Estimates from a network trained on simulations for possibly hypothetical materials (not calculations)

ML-r2SCAN+U run on CrSb2O4 in I41/a finished: Curie Weiss temperature = -8 K
ML-r2SCAN with HSE06 band edges run on alpha-O₈W₂Zr, Ta_W center, in the growth environment that most promotes this defect (remark: further charges may be stable) finished: formation energy with Fermi level at valence band top (charge +2) = -0.71 eV
ML-r2SCAN+rVV10 run on BaFI in P31m, at T = 300 K finished: four phonon percent of heat carrying phonons scattering = 12.7
ML-r2SCAN + SOC run on Be₂Li₃Mg₄P₅ in I4₁md finished: conduction spin splitting coefficient α = 0.0441 eV Å